Within ML-r2SCAN, La8AlGa8Cu9Pd2 [P4/mmm] is found to have an interband part of Im ε(ω) at a photon energy of 1.5 eV of 24.4.
Within ML-r2SCAN, TiMn2Nb2Zn4Fe3 [P1] is found to have an interband part of Im ε(ω) at a photon energy of 1.5 eV of 31.5.
Within ML-r2SCAN, Co6Fe2B [P-62m] is found to have an interband part of Im ε(ω) at a photon energy of 1.5 eV of 32.2.
Within ML-r2SCAN, In7Sn2 [P-31m] is found to have an interband part of Im ε(ω) at a photon energy of 1.5 eV of 31.8.
Y3Mg3Sc4Mn4Au4 [P-3m1] was studied in ML-r2SCAN, where its interband part of Im ε(ω) at a photon energy of 1.5 eV equals 20.6.
Within ML-r2SCAN, Ca9Ga2Al [P4/mmm] is found to have an interband part of Im ε(ω) at a photon energy of 1.5 eV of 20.4.
Within ML-r2SCAN, CaAuAl [Pnma] is found to have an interband part of Im ε(ω) at a photon energy of 1.5 eV of 20.5.
Sb2FeSn4 [P-4m2] was studied in ML-r²SCAN+rVV10, where its interband part of Im ε(ω) at a photon energy of 1.5 eV equals 27.9.
Within ML-r2SCAN, Ti2CuSi2 [P4/mnc] is found to have an interband part of Im ε(ω) at a photon energy of 1.5 eV of 23.6.
Ni5Fe2Ru4 [P-1] was studied in ML-r2SCAN, where its interband part of Im ε(ω) at a photon energy of 1.5 eV equals 54.1.
Y4Ga15Ni [P4/mmm] was studied in ML-r2SCAN, where its interband part of Im ε(ω) at a photon energy of 1.5 eV equals 44.6.
Within ML-r2SCAN, La4Y2Ga3Co3Cu3 [P3m1] is found to have an interband part of Im ε(ω) at a photon energy of 1.5 eV of 26.6.
Within ML-r2SCAN, CaGaPd [P-3] is found to have an interband part of Im ε(ω) at a photon energy of 1.5 eV of 20.0.
B5Al5Bi [P-6m2] was studied in ML-r2SCAN, where its interband part of Im ε(ω) at a photon energy of 1.5 eV equals 25.7.
Y2ScZr [P4mm] was studied in ML-r2SCAN, where its interband part of Im ε(ω) at a photon energy of 1.5 eV equals 23.3.
LaPt2MgGa [I-4m2] was studied in ML-r2SCAN, where its interband part of Im ε(ω) at a photon energy of 1.5 eV equals 16.6.